ML-DFT (r2SCAN) gives Rh2Pt5Cu (Pbam, #55) a formation energy of -0.04 eV/atom. ML-r2SCAN+U gives CrSn6MoO12 (Cm) a formation energy of -1.75 eV/atom. ML-DFT (r2SCAN) gives BaCrSnAs2 (R3m, #160) a formation energy of -0.61 eV/atom. ML-DFT (r2SCAN) gives HfSn8O16 (Immm, #71) a formation energy of -1.93 eV/atom. ML-DFT (r2SCAN) gives Sr2Ga2O5 (Ima2) a formation energy of -2.57 eV/atom. ML-r2SCAN+rVV10 gives K11Na3PoRu3Br24 (P1, #1) a formation energy of -1.43 eV/atom. ML-DFT (r2SCAN) gives CuZr2Al (P4/mmm, #123) a formation energy of -0.28 eV/atom. ML-r2SCAN+rVV10 gives Zr3Zn2CdAg6I5Cl18 (Pnma, #62) a formation energy of -1.27 eV/atom. ML-r2SCAN+rVV10 gives Cs2Mg3S4 (Ibam, #72) a formation energy of -1.65 eV/atom. ML-DFT (r2SCAN) gives HfV15B16 (Pmm2, #25) a formation energy of -0.86 eV/atom. ML-r2SCAN+rVV10 gives La3Ag3Te2Se3S (P63/m) a formation energy of -1.47 eV/atom. ML-DFT (r2SCAN) predicts that BaTl2SnO4 (Pm, #6) has a formation energy of -1.68 eV/atom.